- chalcopyrite copper indium ditelluride, B replacing Cu, in the growth that favours it most: ML-r²SCAN+rVV10 with HSE06 band edges (remark: further charges may be stable) energy of formation for net charge 0 with the electron chemical potential at the VBM 2.46 eV